Al12SiSn8B3 (#164); ML-r2SCAN; predicted bandgap: 0.00 eV